Approximate values: calculated results with some random noise added.

Applied to Ni migration by the interstitial mechanism in SnO2 (P42/mnm, rutile, charge +2, unpaired electrons: 2) (remark: By the program's test, r2SCAN's top is a crossing of two electronic states, and not a smooth saddle), approximate r²SCAN gives the migration barrier (along [0 0 1]) as about 0.9 eV.
If approximate r²SCAN is used for vacancy-mediated Al diffusion on the B sublattice in zinc-blende boron nitride (F$\bar{4}$3m, q=-3), the resulting migration barrier (in all three dimensions) is 3.21 eV.
Q: What is the approximate r²SCAN migration barrier (along [0 1 0]) for migration of the vanadium interstitial in θ-alumina (C2/m, q=+2, unpaired electrons: 3) (remark: r2SCAN's barrier changed by +0.36 eV from the smaller supercell to the larger, so it may not be converged in the cell's size; By the program's test, r2SCAN's top is a crossing of two electronic states, and not a smooth saddle)? A: about 1.06 eV.
The predicted migration barrier (along [0 0 1]) for migration of the Zr interstitial in polar orthorhombic hafnium oxide (Pca2$_1$, q=+4) (remark: r2SCAN's barrier changed by +0.48 eV from the smaller supercell to the larger, so it may not be converged in the cell's size), using approximate r²SCAN, is about 2.32 eV.
Checked the approximate r²SCAN migration barrier (within the (1 0 0) plane) for Si migration by the vacancy mechanism in Ga2O3 (C2/m, β-phase, on Ga's site, paired with a vacancy of Ga, charge -2) (remark: r2SCAN's barrier changed by +0.40 eV from the smaller supercell to the larger, so it may not be converged in the cell's size) and got 3.40 eV.
Going by approximate r²SCAN, the migration barrier (in all three dimensions) for vacancy-mediated Ga diffusion on the Co sublattice in hcp cobalt (P6$_3$/mmc) should be about 0.80 eV.
Going by approximate r²SCAN, the migration barrier (within the (0 0 1) plane) for As migration by the interstitial mechanism in MoS2 (P63/mmc, bulk 2H, charge 0, unpaired electrons: 1) (remark: r2SCAN's barrier changed by -0.16 eV from the smaller supercell to the larger, so it may not be converged in the cell's size; By r2SCAN's final energies the form with 3 unpaired electrons is 0.04 eV lower, but its own barrier failed a test) should be 0.22 eV.
Modelling migration of the Hf interstitial in rutile germanium dioxide (P4$_2$/mnm, q=+4) (remark: In r2SCAN a form with the displaced host atom further from the guest, or the host further rearranged, lies up to 0.7 eV below the lowest compact form) with approximate HSE, one finds that the migration barrier (along [0 0 1]) is 2.00 eV.
Approximate HSE | migration of the P interstitial in rutile germanium dioxide (P4$_2$/mnm, q=+3) | migration barrier (in all three dimensions) | about 2.8 eV
For the migration barrier (in all three dimensions) of P migration by the interstitial mechanism in SrTiO3 (I4/mcm, tetragonal, charge +5), approximate r²SCAN yields 2.4 eV.
In the approximate r²SCAN description of vacancy-mediated Se diffusion on the S sublattice in bulk 2H-tungsten disulfide (P6$_3$/mmc, q=0) (remark: At the highest saddle the closed shell isn't the lowest electronic state; If the spin changes on the way, to 2 unpaired electrons, the barrier in r2SCAN could be as low as 3.18 eV; If the spin changes on the way, to 2 unpaired electrons, the barrier in HSE06 could be as low as 3.23 eV), the migration barrier (within the (0 0 1) plane) is about 3.2 eV.
[approximate HSE] The migration barrier (within the (1 0 0) plane) for migration of the C interstitial in monoclinic zirconia (P2$_1$/c, q=-2) is about 2.07 eV.
In the case of migration of the Co interstitial in diamond-cubic silicon (Fd$\bar{3}$m, q=+1, unpaired electrons: 2), the migration barrier (in all three dimensions) from approximate HSE is about 0.64 eV.
According to approximate r²SCAN, the migration barrier (in all three dimensions) for Cu migration by the interstitial mechanism in SiC (F-43m, 3C, charge +1) equals about 1.80 eV.
Applied to vacancy-mediated Ti diffusion on the Zn sublattice in zinc-blende ZnSe (F$\bar{4}$3m, q=0), approximate r²SCAN gives the migration barrier (in all three dimensions) as 0.8 eV.
Turning to Mo migration by the interstitial mechanism in GaAs (F-43m, zinc-blende, charge +2, unpaired electrons: 2) (remark: If the spin changes on the way, to 4 unpaired electrons, the barrier in r2SCAN could be as low as 1.17 eV; If the spin changes on the way, to 4 unpaired electrons, the barrier in HSE06 could be as low as 1.20 eV), the approximate r²SCAN migration barrier (in all three dimensions) amounts to about 1.3 eV.
For Al migration by the interstitial mechanism in Sc2O3 (Ia-3, bixbyite, charge +3), we find the approximate HSE migration barrier (in all three dimensions) to be about 1.99 eV.
In the case of vacancy-mediated B diffusion on the C sublattice in 4H-silicon carbide (P6$_3$mc, q=+1), the migration barrier (within the (0 0 1) plane) from approximate r²SCAN is 5.56 eV.
